Estimated by a model fitted to DFT

monoclinic HfO2, Zr_Hf-H_i pair | ML-predicted HSE06 | binding energy (positive if they attract) (Fermi level at mid-gap): 0.01 eV